* YB6(111)–Bi(0001) interface: ML-r²SCAN+rVV10 (remark: this method failed a lab check) reversible work per unit area to separate the interface into two free surfaces 0.5 J/m²